Machine-learning estimates, not calculations

When In on Hf's site next to interstitial Co in monoclinic HfO2 [P21/c] is calculated with estimated hybrid DFT (HSE06), the binding energy (positive if they attract) (In_Hf(-1) + Co_i(-1) → In_Hf–Co_i(-2)) is 0.21 eV.
We ran surrogate hybrid DFT (HSE06) on a complex of interstitial Cr and a substitutional Sb dopant in diamond cubic silicon [Fd-3m] and found that its binding energy (positive if they attract) (between neutral defects) is 0.08 eV.
We ran ML-estimated hybrid DFT (HSE06) on a complex of a vacancy on the Si sublattice and a Ge-on-Si substitution in 3C-silicon carbide and found that its binding energy (positive if they attract) (between neutral defects) is -0.03 eV.
When a complex of a Sr-on-Si substitution and a Ga-on-Si substitution in beta-silicon nitride [P6_3/m] is calculated with ML-predicted hybrid DFT (HSE06), the binding energy (positive if they attract) (Ga_Si(-1) + Sr_Si(-1) → Ga_Si–Sr_Si(-2)) is -0.31 eV.